ML estimates for known or invented materials.

Within ML-r2SCAN+rVV10, Ni5SnS2 (I4/mmm) (remark: without LO-TO splitting) is found to have a highest optical phonon frequency at Γ of 389 cm^-1.

monoclinic Sr₃La₂WO₉ (Cc) was studied in ML-r²SCAN (remark: without LO-TO splitting), where its highest optical phonon frequency at Γ equals 775 cm^-1.

Within ML-r²SCAN, Y2TiO5 (Pnma) (remark: without LO-TO splitting) is found to have a highest optical phonon frequency at Γ of 841 cm^-1.

monoclinic Zn₅CuRh₂ (Cm) was studied in ML-r²SCAN (remark: without LO-TO splitting), where its highest optical phonon frequency at Γ equals 243 cm^-1.